Neural-network predictions for real and hypothetical materials (not simulated directly).

Al, single rhodium impurity atom by ML-r²SCAN -> solution energy relative to the elemental solute -2.19 eV